These calculated values have been blurred a little, so none is exact.

The approximate r²SCAN+rVV10 with HSE06 band edges prediction for the conduction-band offset (top layer minus the bottom layer) of a bilayer with TiNBr on top of MoS₂ is about -1.45 eV.
The approximate r²SCAN+rVV10 with HSE06 band edges number for the conduction-band offset (top layer minus the bottom layer) of GaS on SnSe2 is about 1.5 eV.
As for WTe2 on HfS2 (remark: unreliable, as it has next to no gap), the conduction-band offset (top layer minus the bottom layer) with approximate r²SCAN+rVV10 with HSE06 band edges comes out at about 0.93 eV.
For PtTeS on MoSeS, the approximate r²SCAN+rVV10 with HSE06 band edges conduction-band offset (top layer minus the bottom layer) is about -0.73 eV.
The short answer is that the approximate r²SCAN+rVV10 with HSE06 band edges conduction-band offset (top layer minus the bottom layer) for Bi2Te2Se on In2Se3-tet is about -1.3 eV.
For a bilayer with BN on top of WSe₂, the conduction-band offset (top layer minus the bottom layer) expected from approximate r²SCAN+rVV10 with HSE06 band edges is about 2.7 eV.
Q: What is the approximate r²SCAN+rVV10 with HSE06 band edges conduction-band offset (top layer minus the bottom layer) for a bilayer with In2Se3-tet on top of MgAl₂Se₄? A: about -0.8 eV.
Method: approximate r²SCAN+rVV10 with HSE06 band edges; property: conduction-band offset (top layer minus the bottom layer); structure: a bilayer with WSTe on top of HfSeS (remark: unreliable, as it has next to no gap); value: about 1.8 eV.
For a bilayer with PtSTe on top of Mo₀.₅W₀.₅S₂, we find the approximate r²SCAN+rVV10 with HSE06 band edges conduction-band offset (top layer minus the bottom layer) to be about 0.86 eV.
Checked the approximate r²SCAN+rVV10 with HSE06 band edges conduction-band offset (top layer minus the bottom layer) for a bilayer with WTeSe on top of GaS and got 0.23 eV.
Note on a bilayer with BN on top of MoTeS: conduction-band offset (top layer minus the bottom layer) with approximate r²SCAN+rVV10 with HSE06 band edges is 3.66 eV.
System: a bilayer with WTeS on top of WS₂; functional: approximate r²SCAN+rVV10 with HSE06 band edges; conduction-band offset (top layer minus the bottom layer): about -1.09 eV.
Evaluating the conduction-band offset (top layer minus the bottom layer) for a bilayer with MoS₂ on top of WSi₂N₄ with approximate r²SCAN+rVV10 with HSE06 band edges gives about -1.06 eV.
The approximate r²SCAN+rVV10 with HSE06 band edges data give the conduction-band offset (top layer minus the bottom layer) for a bilayer with MoTeS on top of Mo₀.₂₅W₀.₇₅Se₂ as about -1.41 eV.
The entry for a bilayer with WSe₂ on top of Cu₂WS₄ records the approximate r²SCAN+rVV10 with HSE06 band edges conduction-band offset (top layer minus the bottom layer) as 0.35 eV.
Going by approximate r²SCAN+rVV10 with HSE06 band edges, the conduction-band offset (top layer minus the bottom layer) for a bilayer with WSeS on top of WSe₂ should be -0.05 eV.
The short answer is that the approximate r²SCAN+rVV10 with HSE06 band edges conduction-band offset (top layer minus the bottom layer) for a bilayer with LaOBr on top of HfS₂ is about 2.80 eV.
